- orthorhombic Mg2Co2Ge [Immm]: ML-DFT-r2SCAN reflectivity (633 nm) 53.4 %